Within ML-r²SCAN, SnNiMn (P6̄2m) is found to have a vibrational free energy F_vib at T = 50 K of 27.5 meV per atom.
Zr₃Gd₄O₁₂ (P1) was studied in ML-r²SCAN, where its predicted band gap volume deformation potential equals -0.38 eV.
VY₆As₃Se₂ (C2/m) was studied in ML-r²SCAN+rVV10, where its ε2 at 2 eV excluding the intraband (Drude) term equals 7.3.
C12H12CrO6 (R3) was studied in ML-r²SCAN, where its volume equals 10.19 Å³ per atom.
Within ML-r²SCAN with HSE06 band edges, substitutional vanadium on the Mg site in olivine-type Mg₂GeS₄ (in the growth that favours it most) (remark: further charges may be stable) is found to have a formation energy in the +1 charge state with the Fermi level at the valence band maximum of -1.07 eV.
CdMgI₄ (R3̄m) was studied in ML-r²SCAN+rVV10, where its crystal density equals 5.10 g/cc.
orthorhombic cobalt monoboride (001) on a tetragonal barium titanate (210) substrate was studied in ML-r²SCAN+rVV10, where its dipole-induced potential shift at the interface equals 1.44 eV.
Al₄SnIr₃Y₂ (P4̄m2) was studied in ML-r²SCAN, where its ε2 at 0.5 eV excluding the intraband (Drude) term equals 64.